Rough figures, taken from calculations and perturbed at random.

Note that the approximate DFT (r2SCAN) lowest energy found relative to the nearest pair (charge +1, 4.77 Å apart) for the N_O–W_Hf complex in ordered Hf0.5Zr0.5O2 (No. 7, ordered mixed crystal) (remark: a level of N_O–W_Hf may be missing) is about 1.8 eV.
Approximate PBE0 binding energy (positive if they attract) (W_In(+3) + H_i(+1) → W_In–H_i(+4)) for the W_In–H_i complex in bixbyite In2O3: -0.68 eV.
The approximate DFT (r2SCAN) value of the upper bound on the migration barrier (in all three dimensions) for As interstitial migration in ZnO (+3 charge state) (remark: In r2SCAN a form with the displaced host atom further from the guest, or the host further rearranged, lies up to 0.4 eV below the lowest compact form) is about 1.15 eV.
Property: binding energy (positive if they attract) (F_O(+1) + v_Al(-1) → F_O–v_Al(0)); system: the F_O–V_Al complex in alpha-Al2O3 (remark: v_Al can rearrange into a lower defect); approximate DFT (r2SCAN) value: about 1.55 eV.
The short answer is that the approximate hybrid DFT (HSE06) binding energy (positive if they attract) (Nb_Zr(-1) + Si_Zr(-2) → Nb_Zr–Si_Zr(-3)) for the Nb_Zr–Si_Zr complex in monoclinic ZrO2 (remark: some electrons of Si_Zr(-2) may be the host's own) is 0.25 eV.
Within the approximate HSE06 with spin–orbit coupling approximation, the segregation energy from the bulk for As in a void of the film (site 2, with 4 Zr and 3 Si as neighbours) at a contact of amorphous Zr0.50Si0.50 on Si, sample 2 takes the value -1.27 eV.
For a Pb3Bi/a-ZrO2 stack (remark: a learned potential made the glass), approximate DFT (r2SCAN) gives the unrelaxed work of separation as about 0.41 J/m².
When Hf migration by the vacancy mechanism in AlAs (F-43m, zinc-blende, on Al's site, paired with a vacancy of Al, charge -2) is treated with approximate DFT (r2SCAN), the top of the highest hop in which the guest moves is about 0.52 eV.
For the Sr_Hf–V_O complex in ordered Hf0.5Zr0.5O2 (No. 7, ordered mixed crystal), the transition level below conduction band (0/-1) at the approximate hybrid DFT (HSE06) level of theory is 1.21 eV.
Checked the approximate DFT (r2SCAN) migration barrier (along [0 0 1]) for Mo interstitial migration in zircon-type HfSiO4 (No. 141, +2 charge state, unpaired electrons: 2) and got 0.9 eV.
The approximate r2SCAN+rVV10 result for the work of separation of monoclinic Ba3P14(010) covered by tetragonal gadolinium vanadate (110) is 1.0 J/m².
With exchange and correlation described by approximate hybrid DFT (HSE06), the migration barrier (in all three dimensions) for Ni interstitial migration in bixbyite Y2O3 (No. 206, neutral) is 1.59 eV.
With approximate DFT (r2SCAN), the vacancy formation energy for diffusion of the W_Ta-V_Ta complex in bcc Ta (No. 229) is 2.63 eV.
System: Pb in place of Ge or Si at the interface of Si0.75Ge0.25 on Si(110) (1.19×10¹⁴ per cm²) (remark: the alloy is an ordered stand-in); functional: approximate DFT (r2SCAN); segregation energy (from the interior of Si0.75Ge0.25): about 0.01 eV.
The approximate r2SCAN with HSE06 band edges number for the hole barrier of crystalline Ta3MoN4 on amorphous HfO2 with 7 O/nm² between them (remark: a learned potential made the glass; doubtful) is 2.7 eV.
Turning to Ta migration by the interstitial mechanism in ZnS (F-43m, zinc-blende, charge +2, unpaired electrons: 3) (remark: If the spin changes on the way, to 1 unpaired electrons, the barrier in r2SCAN could be as low as 1.21 eV; If the spin changes on the way, to 1 unpaired electrons, the barrier in HSE06 could be as low as 1.48 eV), the approximate hybrid DFT (HSE06) migration barrier (in all three dimensions) amounts to 2.04 eV.
The approximate hybrid DFT (HSE06) result for the metastable transition level below conduction band (+4/+3) of the V_O–V_O complex in ZrSiO4 (No. 141) is about 2.49 eV.
